Q: What does ML-DFT-r2SCAN give for the (010) Cs₄In₄Ag₃I₁₁ surface (Cm, monoclinic)?
A: The VBM depth below vacuum is 5.1 eV.

Q: What does ML-r2SCAN+rVV10 give for the (11-20) Ag₄MgI₆ surface (R-3c, rhombohedral)?
A: The VBM depth below vacuum is 6.1 eV.

Task: estimate the ML-DFT-r2SCAN result for the (101) NaCa₂TcN₄ surface (Pmn2₁, orthorhombic).
Answer: VBM depth below vacuum 3.3 eV

Q: What does ML-DFT-r2SCAN give for the (11-1) Ba₂Al₂Se₅ surface (P2₁/c, monoclinic)?
A: The VBM depth below vacuum is 5.0 eV.

Task: estimate the ML-DFT-r2SCAN result for the (011) AgCS surface (Pnma, orthorhombic).
Answer: VBM depth below vacuum 5.3 eV

Q: What does ML-DFT-r2SCAN give for the (010) Fe₄Ta₂O₉ surface (Pbam, orthorhombic)?
A: The VBM depth below vacuum is 4.1 eV.

Q: What does ML-DFT-r2SCAN give for the (211) pyrochlore calcium pyroniobate surface?
A: The VBM depth below vacuum is 5.2 eV.

Task: estimate the ML-DFT-r2SCAN result for the (130) RbLi₃Sc₂O₅ surface (Cmcm, orthorhombic).
Answer: VBM depth below vacuum 4.2 eV

Task: estimate the ML-DFT-r2SCAN result for the (100) surface of Ca4NiO5 (Pmma).
Answer: VBM depth below vacuum 3.7 eV

Task: estimate the ML-r2SCAN+U+rVV10 result for a (0001)-oriented surface of RbNi₂TiO₃(AsO₄) (R-3, rhombohedral).
Answer: VBM depth below vacuum 4.2 eV

Q: What does ML-DFT-r2SCAN give for the (31-1) Pb₂Ti₃O₈ surface (C2/m, monoclinic)?
A: The VBM depth below vacuum is 6.0 eV.

Q: What does ML-r2SCAN+rVV10 give for the (01-1) Sr₃Te₄O₁₁ surface (P-1, triclinic)?
A: The VBM depth below vacuum is 5.7 eV.

Q: What does ML-r2SCAN+U+rVV10 give for the (10-10) CaBi₂O₆ surface (P321, trigonal)?
A: The VBM depth below vacuum is 7.2 eV.

Task: estimate the ML-DFT-r2SCAN result for the (001) Ca₂HfO₄ surface (P4₂/ncm, tetragonal).
Answer: VBM depth below vacuum 4.9 eV

Task: estimate the ML-DFT-r2SCAN result for the (10-14) surface of KAl11O16(OH)2 (R-3m).
Answer: VBM depth below vacuum 5.7 eV

Q: What does ML-r2SCAN+rVV10 give for the (101) Gd₄GeO₈ surface (Pnma, orthorhombic)?
A: The VBM depth below vacuum is 5.5 eV.

Task: estimate the ML-DFT-r2SCAN result for the (110) surface of MgPo (F-43m).
Answer: VBM depth below vacuum 5.6 eV

Task: estimate the ML-DFT-r2SCAN result for the (112) GaAl₂N₃ surface (Imm2, orthorhombic).
Answer: VBM depth below vacuum 5.9 eV

Task: estimate the ML-r2SCAN+rVV10 result for the (021) Al₃BO₆ surface (Pnma, orthorhombic).
Answer: VBM depth below vacuum 7.2 eV

Q: What does ML-DFT-r2SCAN give for the (010) BaAu₃GaS₄ surface (P-1, triclinic)?
A: The VBM depth below vacuum is 5.5 eV.

Q: What does ML-DFT-r2SCAN give for the (100) Li₃Mg₂(PO₄)F₄ surface (I-4, tetragonal)?
A: The VBM depth below vacuum is 6.8 eV.

Q: What does ML-r2SCAN+rVV10 give for the (001) ordered Cs₀.₅K₀.₅Au₂P surface (I-4m2, tetragonal)?
A: The VBM depth below vacuum is 2.3 eV.

Q: What does ML-r2SCAN+rVV10 give for the (0001) Bi₂Sn₂Te₅ surface (P-3m1, trigonal)?
A: The VBM depth below vacuum is 5.2 eV.

Task: estimate the ML-r2SCAN+rVV10 result for the (01-15) surface of Cs2BaW2O8 (R-3m).
Answer: VBM depth below vacuum 6.7 eV